Estimates, from a fitted model

For each compound: ML-estimated volume per atom [Å^3]; ML-estimated polycrystalline shear modulus [GPa]; ML-estimated enthalpy of formation [eV/atom]; ML-estimated Debye temperature θ_D [kelvins]
BiIn<sub>2</sub>RbSe<sub>5</sub> 30.3 12.9 -0.70 160
Y2Cu4Si5 15.76 71 -0.51 470
Mg3OAs [Pm-3m] 14.89 64 -1.6 520
Nd<sub>2</sub>NaSeO<sub>6</sub> [P2<sub>1</sub>/c] 13.24 50 -2.6 400
GaGdK<sub>2</sub>Si<sub>4</sub>O<sub>12</sub> 14.55 37.0 -3.1 450
TlCs<sub>6</sub>OF<sub>5</sub> 28.2 9.3 -2.4 140
TlSI7 41.0 5.4 -0.09 97
Be<sub>4</sub>KSb<sub>3</sub>O<sub>9</sub> [Pnma] 13.99 29.4 -2.2 350
MoV<sub>2</sub>MgSr<sub>3</sub>O<sub>11</sub> 12.75 56 -2.9 440
GeH<sub>8</sub>Al<sub>4</sub>Cl<sub>2</sub>O<sub>2</sub> 14.54 13.8 -1.0 350
YB1.8Ga0.2 13.15 124 -0.72 650
CrSrSe<sub>2</sub>F 19.84 32.3 -2.0 270
BiAlNbBr<sub>6</sub>Cl<sub>5</sub> 31.7 6.0 -1.2 130
Yb<sub>2</sub>BP<sub>3</sub>Si<sub>12</sub> 17.88 56 -0.30 450
PI<sub>2</sub>O 32.2 5.6 -0.70 120
TaH<sub>6</sub>C<sub>2</sub>SeCl<sub>5</sub> 17.06 5.7 -0.68 170
Sn<sub>0.6</sub>Ge<sub>0.4</sub>Te<sub>3</sub>O<sub>8</sub> [Ia-3] 14.67 27.9 -1.3 290
RuTaYTe 21.0 43.1 -0.68 230
NaMnLi2CSO6 11.82 25.1 -2.0 430
Nb14AuS2 17.31 73 -0.30 310
AgNbRb<sub>2</sub>Te<sub>4</sub> 37.7 6.5 -0.70 120
Ti<sub>3</sub>Ge<sub>2</sub> 16.17 87 -0.73 470
NbNiLiO<sub>4</sub> 10.56 63 -2.3 520
Eu<sub>3</sub>Ge<sub>2</sub> 29.5 24.4 -0.8 200